Estimates, from a fitted model

monoclinic Al0.95Yb1.05Si2O7 (#12) is known to have a room-temperature ML-estimated thermal conductivity of 4.10 W m⁻¹ K⁻¹.
props['Al0.04In0.96Cu0.88Ag0.1Te2']['ML-estimated forbidden gap'] = '1.0 eV'
Correction: the ML-estimated volume per atom of NiS0.89Se1.11 is 16.46 Å³.
In contrast, Mg6P4PbBr6 has an ML-estimated volume per atom V₀ of 23.5 Å^3.
AlCH3O is characterized by a room-temperature ML-estimated polycrystalline bulk modulus of 23.5 GPa.
Bi4FeO7, ML-estimated high-frequency dielectric constant: 4.9 (RT)
Working with CdSc2Ge2? Remember its ML-estimated specific electrical resistance is 180 μΩ cm.
HfTiWC3    ML-estimated tensile modulus    475 GPa